# Output of a DFT surrogate for real and hypothetical materials

ML-r2SCAN+U gives Sr4Cr3Fe2B3F32 (P-1) a vibrational free energy at 50 K of 64.0 meV atom⁻¹. ML-r²SCAN predicts that CaSrAgSn intermetallic (I4/mmm, No. 139) has a solar absorptance of an opaque sample of 46.6 %. ML-DD-r2SCANH with spin-orbit coupling predicts that SrCaNbBiO6 (P42/nmc) has an excess of the smallest direct bandgap over the fundamental bandgap at the DD-r2SCANH level of 0.013 eV. ML-r²SCAN predicts that Ba6Pd2PtAu intermetallic (R3, No. 146) has a cohesive energy including spin-orbit coupling of 3.46 eV atom⁻¹. ML-r²SCAN gives Cu2 P1 Se4 (I-42m, No. 121) a crystallographic density Dx of 4.95 g/cm^3. ML-r²SCAN predicts that PdIr5B4 (P63/mmc) has a Fermi velocity vF (rms) of 5.69 ×10⁵ m/s. ML-r2SCAN shifted to the HSE06 gap predicts that KPO2F2 (Pnma) has a refractive index nc at 589 nm of 1.44. ML-r²SCAN gives Y4Ni3Cu intermetallic (Pm, No. 6) a worst-axis ρ0λ of 25.9 ×10⁻¹⁶ Ω m². ML-r²SCAN gives the holmium rhodium silicide HoRh2Si2 (I4/mmm, No. 139) a mean ε2 over 800–2500 nm (interband only, no Drude term) of 32.4. ML-r²SCAN gives B6 C2 Ca9 Ir1 Pd18 (R3, No. 146) a transverse speed of sound of 2.39 km/s. ML-r2SCAN+rVV10 gives Cu1 Ge2 Sb2 (P3, No. 143) (remark: probably metallic, and in good metals electrons carry most of the heat) a minimum lattice thermal conductivity κ_min of 0.501 W/(m K). ML-r²SCAN gives La2Mg4IrAu intermetallic (R-3m, No. 166) a minimum plasma frequency of 2.49 eV. ML-r2SCAN+rVV10 gives Bi1 P1 S2 Se2 (P-1, No. 2) (at 300 K) a CV per unit volume of 1.45 MJ/(m³ K). ML-r²SCAN gives VNi9Si2 (Cmcm) a density of states at the Fermi level of 0.480 per eV per atom. ML-r2SCAN+rVV10 with HSE06 band edges predicts that MgAl2C2(0001) contacted by YbHg(110) (remark: this method failed a lab check) has a p-SBH of 1.02 eV. ML-r2SCAN+rVV10 shifted to the HSE06 gap gives the calcium iodide CaI2 (P-3m1, No. 164) a n(E ⊥ c) at 589 nm of 2.00. ML-r²SCAN predicts that Bi4 Cr1 Si1 Ti12 (P3, No. 143) has a reflectance at 550 nm of 49.5 %. ML-r²SCAN gives ordered Mg0.5Zn0.5Pd (R-3m, No. 166) a Drude plasma energy (maximum over directions) of 7.75 eV. ML-r²SCAN predicts that Mn1 O4 Sb1 (Cmmm, No. 65) has a Debye temperature from the mean phonon frequency of 765 K. ML-r2SCAN+rVV10 shifted to the HSE06 gap predicts that CdF2·2H2O (I-4m2, No. 119) has a long-wavelength index of refraction of 1.512. ML-r2SCAN+rVV10 gives C8H10Cl2MnY4O2 (C2/c) a C44 of 18.4 GPa. ML-r²SCAN predicts that Ra3Si2ThO9 (P-3m1) has an in-plane electron effective mass m*ab of 0.48 m0. ML-r2SCAN+rVV10 shifted to the HSE06 gap gives B8 F5 In1 O12 Te1 (P2_1/m, No. 11) a birefringence in the long-wavelength limit of 0.109. ML-r2SCAN+rVV10 and r2SCAN predicts that the copper iridium sulfide CuIrS2 (P2_1/m, No. 11) has a m* (hole polaron) of 0.90 m0. ML-r²SCAN gives Mn2Ga3 intermetallic (I4/mmm, No. 139) a ħω_p (intraband, unscreened) of 4.49 eV. ML-r2SCAN+U shifted to the HSE06 gap gives Sb3CoTi4O14 (P-1) an estimated onset–gap separation (E_onset − E_gap) of 0.177 eV. ML-r2SCAN+rVV10 with HSE06 band edges gives Nd2O2Se(0001) on top of MgH2(101) (remark: 4f levels left out) a conduction band offset Ec(Nd2O2Se) − Ec(MgH2) of -0.70 eV. ML-r²SCAN predicts that Ni3Al5 intermetallic (C2/c, No. 15) has a hyperbolic window width of 0.000 eV. ML-r2SCAN+rVV10 predicts that Ti6RuSe3Br9 (R-3m) has a saturation magnetisation μ_0M_s of 0.019 T. ML-r2SCAN+rVV10 predicts that amorphous HfO2-Al2O3-La2O3 (molar ratio 71.8:25.6:2.6) (remark: a learned potential made the glass) has an average number of nearest neighbors per cation of 5.75. ML-r²SCAN gives the barium lead fluoride Ba3PbF8 (I4/mmm, No. 139) (at 300 K) a heat-carrier mean free path (median) of 31.9 nm. ML-r²SCAN gives O3 Ra1 S1 (P-31m, No. 162) a valence-band density-of-states effective mass of 4.8 m0.